# Surrogate-model predictions for materials that may not exist (not simulated directly)

1. Zn<sub>2</sub>Ba<sub>2</sub>Sb<sub>2</sub>O (P6<sub>3</sub>/mmc), for T = 300 K: ML-r2SCAN+rVV10 lattice thermal conductivity 3.41 W/(m K)
2. Pt<sub>3</sub>SrCs<sub>3</sub>Se<sub>2</sub>O<sub>12</sub> (P-1), for T = 300 K: ML-r2SCAN meta-GGA lattice thermal conductivity 1.28 W/(m K)
3. Sn<sub>2</sub>TeS (Pmc2<sub>1</sub>), for T = 300 K: ML-r2SCAN+rVV10 lattice thermal conductivity 1.18 W/(m K)
4. HgAl<sub>4</sub>BeS<sub>8</sub> (Amm2), for T = 300 K: ML-r2SCAN meta-GGA lattice thermal conductivity 3.15 W/(m K)
5. Ba3OSe2 (Pnma), at 300 K: ML-r2SCAN+rVV10 lattice thermal conductivity 1.38 W/(m K)
6. NdLaNa<sub>2</sub>Te<sub>4</sub> (Cm), for T = 300 K: ML-r2SCAN meta-GGA lattice thermal conductivity 1.34 W/(m K)
7. Ge<sub>2</sub>MnSe<sub>4</sub> (Pmc2<sub>1</sub>), for T = 300 K: ML-r2SCAN meta-GGA lattice thermal conductivity 1.96 W/(m K)
8. Mn<sub>3</sub>Mg<sub>2</sub>S<sub>3</sub>O<sub>11</sub> (C2/c), for T = 300 K: ML-r2SCAN meta-GGA lattice thermal conductivity 2.65 W/(m K)
9. NiAg<sub>2</sub>SiS<sub>4</sub> (Pmn2<sub>1</sub>), for T = 300 K: ML-r2SCAN meta-GGA lattice thermal conductivity 0.88 W/(m K)
10. Be<sub>2</sub>OS (I-42d), for T = 300 K: ML-r2SCAN meta-GGA lattice thermal conductivity 70 W/(m K)
11. Ca2NiO2F2 (I4/mmm), at 300 K: ML-r2SCAN meta-GGA lattice thermal conductivity 6.0 W/(m K)
12. Rh<sub>4</sub>Au<sub>3</sub>LaO<sub>12</sub> (Im-3), for T = 300 K: ML-r2SCAN meta-GGA lattice thermal conductivity 19.5 W/(m K)
13. LiPSe<sub>2</sub> (I-42d), for T = 300 K: ML-r2SCAN meta-GGA lattice thermal conductivity 1.64 W/(m K)
14. MgGeAsP (I2<sub>1</sub>2<sub>1</sub>2<sub>1</sub>), for T = 300 K: ML-r2SCAN meta-GGA lattice thermal conductivity 15.0 W/(m K)
15. ScCsSiS<sub>4</sub> (P2<sub>1</sub>2<sub>1</sub>2<sub>1</sub>), for T = 300 K: ML-r2SCAN+rVV10 lattice thermal conductivity 1.05 W/(m K)
16. MoO3 (P-1), at 300 K: ML-r2SCAN meta-GGA lattice thermal conductivity 5.1 W/(m K)
17. SrMg3Si4O12 (Fmmm), at 300 K: ML-r2SCAN meta-GGA lattice thermal conductivity 5.6 W/(m K)
18. MnZr2O6 (P42/mnm), at 300 K: ML-r2SCAN+U lattice thermal conductivity 9.9 W/(m K)
19. BiAgSr<sub>2</sub>O<sub>6</sub> (P2<sub>1</sub>/c), for T = 300 K: ML-r2SCAN meta-GGA lattice thermal conductivity 3.9 W/(m K)
20. TiInSbO<sub>6</sub> (P312), for T = 300 K: ML-r2SCAN meta-GGA lattice thermal conductivity 10.4 W/(m K)
21. Pb<sub>2</sub>SnMnO<sub>6</sub> (P-1), for T = 300 K: ML-r2SCAN+U lattice thermal conductivity 1.68 W/(m K)
22. GaIn<sub>2</sub>MnO<sub>6</sub> (P1), for T = 300 K: ML-r2SCAN+U lattice thermal conductivity 7.6 W/(m K)
23. Bi<sub>2</sub>Cu<sub>2</sub>Br<sub>5</sub>F<sub>5</sub> (P31m), for T = 300 K: ML-r2SCAN meta-GGA lattice thermal conductivity 0.85 W/(m K)
24. YOCl (P4/nmm), at 300 K: ML-r2SCAN meta-GGA lattice thermal conductivity 5.3 W/(m K)